# Machine-learning estimates for possibly hypothetical materials (not first-principles results)

[ML-r2SCAN with hybrid band edges] interface between a-Sc0.9Si0.1O1.55 and GaAs (remark: a learned potential made the glass; this method failed a lab check): electron barrier = 2.18 eV
[ML-r²SCAN] Mg4NiPt3 (I4122, No. 98): energy of formation = -0.67 eV per atom
[ML-HSE06] BaCs2O2 (I41/amd), (100) surface, from the bulk band edges: ionization potential = 2.54 eV
[ML-r2SCAN+rVV10] MgH2(100)/BP(110) junction (remark: this method failed a lab check): work of separation = 1.73 J/m²
[ML-r²SCAN] Sc4BN2 (C2/m), (001) surface: surface energy = 1.50 J/m²
[ML-r2SCAN+rVV10] BK3P2 (C2/c, No. 15) (remark: without LO-TO splitting): top optical phonon = 1134 cm⁻¹
[ML-r2SCAN+rVV10 with HSE06 band edges] cubic HfO2(111) with a CuAlS2(110) overlayer: valence offset (film less substrate) = 2.53 eV
[ML-RPBE] Bi3Pu4 (I-43d, No. 220), (110) surface plane: adsorption energy of CO by RPBE = -1.29 eV
[ML-r²SCAN] GeNTi2 (P63/mmc, No. 194), neutral point defect Va_Ge, Ge-rich: defect formation energy = 1.40 eV
[ML-r2SCAN+rVV10] Ga2O5S2Sn2 (I4/mmm, No. 139), (001) surface plane: ionization potential = 6.83 eV
[ML-r²SCAN] Hf2RhFe3Ga4 (P-4m2): bulk modulus = 142 GPa
[ML-PBEsol + spin-orbit coupling] LaNi2 (Fd-3m, No. 227): resistivity at 300 K = 32.4 μΩ cm
[ML-r2SCAN+rVV10] TiCa2 (P21/m), (100) surface: surface energy = 0.59 J/m²
[ML-r2SCAN+rVV10] HfSe3(101)/Hf5Al3N(10-10) junction (remark: this method failed a lab check): work of separation = 2.17 J/m²
[ML-r²SCAN] Ni3Ti4YZn4 (Pmn21, No. 31) (remark: without LO-TO splitting): top optical phonon = 296 cm⁻¹
[ML-r2SCAN+rVV10] C5H10F2O7As2 (P-1, No. 2): hole mass = 15.9 m_e
[ML-HSE06 + spin-orbit coupling] CdS0.3125Se0.4375Te0.25–Al0.625Ga0.375As0.0625Sb0.9375 heterointerface, pseudomorphic on In0.375Al0.625Sb(001) (remark: this method failed a lab check): hole barrier from the first layer into the second = -0.96 eV
[ML-r2SCAN+rVV10] AlBGa2Se8Zn2 (I-4, No. 82): shear modulus = 31.6 GPa
[ML-r2SCAN with hybrid band edges] interface between a-In0.7Si0.3O1.2N0.3 and GaN (remark: a learned potential made the glass; this method failed a lab check): electron barrier = -0.70 eV
[ML-r²SCAN] FrH (Fm-3m): bulk modulus = 11.2 GPa
[ML-r2SCAN+rVV10 with HSE06 band edges] AlPO4(10−12) covered by TiN(001): electron barrier = 1.58 eV
[ML-r2SCAN with HSE06's shift] amorphous Hf81Zr12Co7 oxynitride with 18% N (remark: a learned potential made the glass; this method failed a lab check): estimated Tauc gap = 3.81 eV
[ML-r2SCAN with hybrid band edges] interface between a-Mg0.8Ti0.2O1.2 and GaN (remark: a learned potential made the glass; this method failed a lab check): electron barrier = 1.28 eV
[ML-r²SCAN] SiO₂-Na₂O-Ta₂O₅ glass (molar ratio 86.4:8:5.7) (remark: a learned potential made the glass): static dielectric constant = 5.35
[ML-HSE06 + spin-orbit coupling] In0.5625Al0.4375As0.6875P0.3125–InxAl1−xAs (x = 0.375) heterointerface, pseudomorphic on InP(001) (remark: this method failed a lab check): electron barrier from the first layer into the second = 0.13 eV
[ML-r²SCAN] Pb13Pd11Ti2Zr13 (R3, No. 146), neutral point defect Va_Zr, Zr-rich: defect formation energy = 0.92 eV
[ML-r²SCAN] Sb4Se3 (Cmmm), (110) surface: surface energy = 0.15 J/m²
[ML-r2SCAN and r2SCAN+rVV10] C4H9N4Sb (P-1, No. 2): static permittivity = 4.84
[ML-HSE06] Ga3LaN4 (Cmcm, No. 63): energy of formation = -0.58 eV per atom
[an ML model of a dielectric-dependent hybrid + spin-orbit coupling] LaInO3–BiInxY1−xO3 (x = 0.5) heterointerface, pseudomorphic on NdScO3(001) (remark: this method failed a lab check): hole barrier from the first layer into the second = -0.72 eV
[ML-HSE06] Bi2Ge3O31Sn2Zr9 (C2/m, No. 12), (001) surface plane, from the bulk band edges: ionization potential = 7.30 eV
[ML-r²SCAN] Ca5ClNb3O12 (P63/m, No. 176) (remark: without LO-TO splitting): top optical phonon = 879 cm⁻¹